Surrogate-model predictions

ML-HSE06 predicts that a Li_i interstitial beside magnesium substituting for aluminum in wurtzite AlN (P63mc) has a pair binding energy for a Fermi level at the conduction band's bottom of 0.65 eV.

ML-predicted HSE06 predicts that Al on Hf's site next to Si on O's site in monoclinic HfO2 has a binding energy with pair and constituents neutral of 4 eV.

estimated HSE06 predicts that the S_O-Ni_i pair in monoclinic Ga2O3 has a binding energy of the +4 complex of -0.86 eV.

ML-predicted HSE06 gives an extra, interstitial H atom paired with an extra, interstitial N atom in bixbyite In2O3 (remark: shallow levels aren't counted) a +2/0 thermodynamic level (from VBM) of 1.43 eV.

ML-HSE06 predicts that Ca on B's site next to Ti on B's site in bulk hexagonal BN has an association energy for Ca_B(0) + Ti_B(+1) → Ca_B–Ti_B(+1) of 1.19 eV.

surrogate HSE06 predicts that a complex of C at an O site and a Ta atom occupying a Sn site in rutile SnO2 has a binding energy (positive if they attract) (C_O(+6) + Ta_Sn(+1) → C_O–Ta_Sn(+7)) of -1.66 eV.

ML-predicted r2SCAN predicts that Bi substituting C and migrating via a C vacancy in charge state 0 in SiC (F-43m) (3C) has a long-range migration barrier of 5.76 eV.

ML-predicted r2SCAN predicts that Si on interstitial sites with charge +4 in CdTe (zinc-blende) has a long-range migration barrier of 1.22 eV.